Surrogate-model predictions

We ran ML-estimated HSE on a Si atom occupying a N lattice site next to an interstitial H atom in GaN and found that its pair binding energy ((Si_N–H_i)^•• from Si_N^• + H_i^•, energy released on pairing) is 0.11 eV.

When B on C's site next to interstitial O in C (Fd-3m) is calculated with surrogate HSE (remark: shallow levels aren't counted), the E(-1/-3) - E_VBM is 5.12 eV.

We ran estimated HSE on a Ge atom occupying an Al lattice site next to an interstitial Li atom in θ-Al2O3 (remark: shallow levels aren't counted) and found that its E(0/-2) - E_VBM is 6.54 eV.

When a Lu atom occupying a Ga lattice site next to an interstitial F atom in beta-Ga2O3 (No. 12) is calculated with estimated HSE, the pair binding energy ((Lu_Ga–F_i)^• from Lu_Ga^× + F_i^•, energy released on pairing) is 0.48 eV.

We ran ML-estimated HSE on a Mg atom occupying a Sn lattice site next to Sn on the O site in tetragonal SnO and found that its pair binding energy ((Mg_Sn–Sn_O)^••• from Mg_Sn^× + Sn_O^•• + h⁺, energy released on pairing) is 2.87 eV.

We ran ML-HSE on a Sb atom occupying a Ce lattice site next to an interstitial Cr atom in ceria (CeO2) (No. 225) and found that its pair binding energy ((Sb_Ce–Cr_i)^•• from Sb_Ce^• + Cr_i^•, energy released on pairing) is 0.56 eV.

We ran estimated HSE on a Mg atom occupying a Si lattice site next to an interstitial Na atom in alpha-quartz SiO2 and found that its pair binding energy ((Mg_Si–Na_i)^•• from Mg_Si^• + Na_i^•, energy released on pairing) is 0.1 eV.

When Mo on Sr's site next to interstitial Ni in tetragonal SrTiO3 (I4/mcm) is calculated with ML-predicted HSE (remark: shallow levels aren't counted), the E(0/-1) - E_VBM is 3.26 eV.

When a substitutional C atom next to an interstitial Cu atom in Ge is calculated with estimated HSE, the pair binding energy ((C_Ge–Cu_i)^• from C_Ge^× + Cu_i^•, energy released on pairing) is 0.03 eV.

When Fe interstitial migration in ZnTe (singly positive) is calculated with estimated HSE, the migration barrier is 0.4 eV.

When Be on Al's site next to Sn on Al's site in wurtzite AlN (P63mc) is calculated with ML-predicted HSE, the pair binding energy (Fermi energy at mid-gap, energy released on pairing) is 0.7 eV.

When a La atom occupying a B lattice site next to a Li atom occupying a B lattice site in hexagonal BN is calculated with surrogate HSE (remark: shallow levels aren't counted), the E(+2/+1) - E_VBM is 0.38 eV.

When a Sn atom occupying a Hf lattice site next to an interstitial H atom in baddeleyite-type HfO2 is calculated with ML-estimated HSE, the pair binding energy ((Sn_Hf–H_i)^• from Sn_Hf^× + H_i^•, energy released on pairing) is 0.1 eV.

We ran ML-HSE on Zn on Si's site next to interstitial N in diamond cubic Si (Fd-3m) and found that its pair binding energy ((Zn_Si–N_i)^• from Zn_Si^× + N_i^•, energy released on pairing) is 1.51 eV.

We ran ML-r²SCAN on Y-vacancy-assisted migration of Y-site Li in bixbyite Y2O3 (No. 206) (net charge -5) and found that its migration barrier is 1.89 eV.

We ran ML-r²SCAN on Zr interstitial migration in rhombohedral LiTaO3 (No. 161) (net charge +4) and found that its migration barrier is 3.32 eV.

When a Mo atom occupying a Si lattice site next to an interstitial H atom in 4H-SiC is calculated with ML-HSE, the pair binding energy ((Mo_Si–H_i)′ from Mo_Si^× + H_i′, energy released on pairing) is 0.9 eV.

When a La atom occupying a Sc lattice site next to a Zr atom occupying a Sc lattice site in cubic Sc2O3 is calculated with ML-HSE, the pair binding energy (Fermi energy at the conduction band edge, energy released on pairing) is 0.26 eV.

When an Al atom occupying a La lattice site next to a Si atom occupying a La lattice site in A-La2O3 is calculated with estimated HSE (remark: shallow levels aren't counted), the E(+2/+1) - E_VBM is 0.67 eV.

When Be on Ge's site next to interstitial O in rutile GeO2 (P42/mnm) is calculated with ML-predicted HSE, the pair binding energy (neutral pair from neutral constituents, energy released on pairing) is 2.2 eV.

We ran ML-predicted HSE on a Cl atom occupying an O lattice site next to a Be monovacancy in alpha-BeO and found that its pair binding energy ((Cl_O–V_Be)^• from Cl_O^• + V_Be^×, energy released on pairing) is 3.31 eV.

We ran ML-HSE on a Fe atom occupying a Ga lattice site next to an In monovacancy in CuAu-type InGaAs2 (ordered alloy) (remark: shallow levels aren't counted) and found that its E(+1/0) - E_VBM is 0.08 eV.

When interstitial H next to interstitial Zn in wurtzite ZnO (P63mc) is calculated with ML-predicted HSE, the pair binding energy ((H_i–Zn_i)^••• from H_i^• + Zn_i^••, energy released on pairing) is -0.88 eV.

When an As atom occupying an In lattice site next to a Ge atom occupying an In lattice site in bixbyite In2O3 (No. 206) is calculated with ML-predicted HSE, the pair binding energy (neutral pair from neutral constituents, energy released on pairing) is 0.17 eV.

When Ni interstitial migration in ordered zinc-blende SiGe (No. 216) (doubly positive) is calculated with ML-r²SCAN, the migration barrier is 0.6 eV.

We ran ML-predicted r²SCAN on Ca interstitial migration in rhombohedral YOF (No. 166) (doubly positive) and found that its migration barrier is 1.72 eV.

When a Fe atom occupying a Ga lattice site next to a Na atom occupying a Ga lattice site in GaSb is calculated with ML-predicted HSE (remark: shallow levels aren't counted), the E(-1/-2) - E_VBM is 0.27 eV.

When Ag on Mo's site next to Be on Mo's site in 2H-MoS2 (P63/mmc) is calculated with ML-HSE, the pair binding energy (neutral pair from neutral constituents, energy released on pairing) is 1.16 eV.

When Cd on Zr's site next to Na on Hf's site in HfZrO4 (Pc) (an ordered alloy) is calculated with ML-predicted HSE (remark: shallow levels aren't counted), the E_CBM - E(-3/-5) is 3.54 eV.

When C on N's site next to S on N's site in β-Si3N4 (P63/m) is calculated with surrogate HSE, the pair binding energy ((C_N–S_N)^•• from C_N^• + S_N^•, energy released on pairing) is -0.28 eV.

When N migration by the interstitial mechanism in SnO2 (P42/mnm) (rutile, charge -1) is calculated with estimated r²SCAN, the migration barrier is 1.53 eV.

When a B atom occupying a Cd lattice site next to an interstitial Co atom in CdTe is calculated with ML-estimated HSE, the pair binding energy (Fermi energy at the valence band edge, energy released on pairing) is -0.42 eV.